Surrogate-model predictions

Crystal, Space group, Case, Functional, Remark, Result
m-HfO2, -, interstitial C next to interstitial H, surrogate HSE06, -, binding energy (positive if they attract) (Fermi level at mid-gap) 0.54 eV
cubic BN, -, V_B-Cr_i complex, ML-predicted HSE06, -, binding energy (attraction positive) for v_B(-1) + Cr_i(+2) → v_B–Cr_i(+1) 5.69 eV
ZnTe, F-43m, Sr on Zn's site next to Ta on Zn's site, surrogate HSE06, -, binding energy of the -1 complex 0.08 eV
germanium, -, one C atom in an interstitial position adjacent to a vacancy left by a missing Ge atom, ML-HSE06, -, binding energy (positive if they attract) (v_Ge(-1) + C_i(+1) → v_Ge–C_i(0)) 2.72 eV
low quartz (SiO2), -, phosphorus atom occupying an oxygen site paired with a sodium atom at an interstitial site, estimated HSE06, -, pair binding energy at total charge +1 0.26 eV
rutile GeO2, -, Ga on Ge's site next to interstitial Ni, ML-predicted HSE06, -, complex binding energy for total charge 0 0.61 eV
β-Ga2O3, C2/m, Na_i defect and F substituting for O side by side, surrogate HSE06, -, pair binding energy at total charge 0 -0.34 eV
ZnSe, F-43m, "interstitial Pd diffusion, zinc-blende, charge +2", ML-predicted r2SCAN, -, migration barrier 0.53 eV
cubic GaAs, -, Si on As's site next to interstitial N, estimated HSE06, -, binding energy (positive if they attract) (Si_As(-1) + N_i(0) → Si_As–N_i(-1)) 0.4 eV
"hafnon, HfSiO4", -, H at an interstitial site as a nearest neighbour of Ni at a site normally held by Hf, estimated HSE06, shallow levels aren't counted, E(-3/-4) − E_VBM 6.81 eV
WC-type TaN, -, Sb on the Ta site paired with a Ta vacancy, estimated r2SCAN, -, long-range migration barrier 3.56 eV
zinc-blende BAs, -, substitutional Zn on the B site with interstitial Cu as its nearest neighbour, surrogate HSE06, -, binding energy (positive if they attract) (Fermi level at the conduction band's bottom) 0.63 eV
tetragonal SrTiO3, I4/mcm, single Sc atom replacing Ti immediately neighbouring Ca on the Sr sublattice, ML-estimated HSE06, -, pair binding energy (Ca_Sr(0) + Sc_Ti(-1) + h⁺ → Ca_Sr–Sc_Ti(0)) -0.02 eV
α-Al2O3, R-3c, nearest-neighbour configuration of a single Na atom replacing Al and the Al vacancy, estimated HSE06, -, binding energy evaluated at the conduction band's bottom -1.63 eV
litharge-type SnO, -, Lu on Sn's site next to Zn on Sn's site, surrogate HSE06, shallow levels aren't counted, CBM-referenced depth of ε(0/-1) 0.51 eV
ZrN, Fm-3m, "vacancy-mediated Nb_N (V_N partner), rock-salt", surrogate r2SCAN, -, migration barrier 3.98 eV
CuAu-type InGaAs2, -, "Hf-on-In substitution as a nearest neighbour of Sr at a site normally held by In, an ordered alloy", ML-predicted HSE06, -, association energy for Hf_In(+1) + Sr_In(-1) → Hf_In–Sr_In(0) 0.3 eV
diamond cubic Si, Fd-3m, "complex of an extra, interstitial H atom and a K atom at an interstitial site", estimated HSE06, -, binding energy when E_F lies at mid-gap 0.52 eV
CdTe, -, "Pd_i, q = +1, zinc-blende", surrogate r2SCAN, -, migration enthalpy 0.33 eV
2H-WSe2, P63/mmc, Li on W's site next to Nb on W's site, surrogate HSE06, -, "energy lowering upon pairing, Li_W(+1) + Nb_W(-1) → Li_W–Nb_W(0) 0.7 eV"
hexagonal La2O3, -, complex of Se substituting for O and a H interstitial, estimated HSE06, -, binding energy of the neutral pair 0.4 eV
rhombohedral LaAlO3, R-3c, Ta on La's site next to interstitial Fe, ML-estimated HSE06, shallow levels aren't counted, "+4/+3 level, VBM-referenced 2.04 eV"
"Hf0.5Zr0.5O2 in hafnia's polar orthorhombic form, with Hf and Zr in alternate (001) planes", -, extra K atom between lattice sites immediately neighbouring substitutional La on the Hf site, ML-estimated HSE06, -, "energy lowering upon pairing, La_Hf(+1) + K_i(+1) → La_Hf–K_i(+2) 0.08 eV"
zinc-blende ZnS, -, F on S moving with a neighbouring V_S carrying total charge +1, ML-r2SCAN, -, migration enthalpy 2.47 eV
monoclinic ZrO2, -, Al_Zr substitutional defect immediately neighbouring one C atom in place of a host Zr atom, ML-HSE06, shallow levels aren't counted, ε(-1/-3) above the valence band maximum 4.35 eV
bixbyite Y2O3, -, Nb(Y) diffusing via V(Y) in the -1 charge state, ML-predicted HSE06, -, long-range migration barrier 3.3 eV
rutile TiO2, P42/mnm, Li at an interstitial site directly beside As occupying one O site, ML-estimated HSE06, -, stabilization energy of the pair in As_O(+7) + Li_i(+1) → As_O–Li_i(+8) 0.01 eV
ZrSiO4, I41/amd, first-neighbour pair formed by a single In atom replacing Si and a vacancy on the Si sublattice, ML-predicted HSE06, -, binding energy (positive if they attract) (In_Si(0) + v_Si(0) → In_Si–v_Si(0)) 1.2 eV
wurtzite GaN, -, arsenic in place of one nitrogen atom next to substitutional titanium on the gallium sublattice, ML-HSE06, -, binding energy (positive if they attract) (Fermi level at the conduction band's bottom) 0.29 eV
wurtzite ZnO, -, first-neighbour pair formed by the Hf-on-Zn substitution and an extra F atom between lattice sites, ML-predicted HSE06, -, defect-pair binding energy for Hf_Zn(+2) + F_i(-1) → Hf_Zn–F_i(+1) 1.28 eV
SiC, -, "Zr_C–V_C pair carrying total charge -2, 4H", ML-estimated r2SCAN, -, migration enthalpy 4.31 eV
wurtzite BeO, P63mc, nearest-neighbour configuration of the F_O substitutional defect and the Re-on-Be substitution, estimated HSE06, shallow levels aren't counted, transition level below conduction band (+1/0) 3.56 eV